Estimated by a model fitted to DFT

| crystal | symmetry | case | functional | remark | result |
|---|---|---|---|---|---|
| bixbyite In2O3 | - | O–Ag complex (O(i)–Ag(In)) | ML-estimated HSE06 hybrid DFT | shallow levels aren't counted | (0/+1) level relative to the valence band maximum 0.65 eV |
| 4H-SiC | #186 | W–Cl complex (W(C)–Cl(C)) | ML-predicted HSE06 hybrid DFT | shallow levels aren't counted | (+3/+5) level relative to the valence band maximum 0.82 eV |
| tetragonal TiSrO3 | - | Ta–Fe complex (Ta(Sr)–Fe(Ti)) | ML-estimated HSE06 hybrid DFT | shallow levels aren't counted | (+2/+3) level relative to the valence band maximum 0.81 eV |
| rutile SnO2 | - | Y–Mo complex (Y(Sn)–Mo(Sn)) | ML-HSE06 hybrid DFT | shallow levels aren't counted | (+1/+2) level relative to the valence band maximum 0.01 eV |
| alpha-SnO | - | Si–S complex (Si(O)–S(O)) | surrogate HSE06 hybrid DFT | shallow levels aren't counted | (0/+4) level relative to the valence band maximum 0.28 eV |
| zircon-type ZrSiO4 | - | vacancy–Li complex (Vac(Zr)–Li(Zr)) | estimated HSE06 hybrid DFT | shallow levels aren't counted | (−4/−3) level relative to the valence band maximum 2.47 eV |
| BN | #216 | C–W complex (C(i)–W(B)) | ML-predicted HSE06 hybrid DFT | shallow levels aren't counted | (+2/+3) level relative to the valence band maximum 0.61 eV |
| beta-Si3N4 | - | Nb–C complex (Nb(Si)–C(N)) | ML-predicted HSE06 hybrid DFT | shallow levels aren't counted | (−1/0) level relative to the valence band maximum 4.28 eV |
| α-Al2O3 | #167 | Ga–Ca complex (Ga(O)–Ca(Al)) | ML-HSE06 hybrid DFT | shallow levels aren't counted | (−3/−2) level relative to the valence band maximum 6.78 eV |
| zinc-blende ZnSe | - | vacancy–Ag complex (Vac(Zn)–Ag(Zn)) | estimated HSE06 hybrid DFT | shallow levels aren't counted | (0/+1) level relative to the valence band maximum 0.12 eV |
| beta-Ga2O3 | - | S–Nb complex (S(O)–Nb(Ga)) | ML-HSE06 hybrid DFT | shallow levels aren't counted | (+2/+4) level relative to the valence band maximum 1.12 eV |
| rhombohedral LaAlO3 | R-3c | Mn on Al's site next to Se on O's site | ML-HSE06 hybrid DFT | shallow levels aren't counted | (−2/−1) level relative to the valence band maximum 4.72 eV |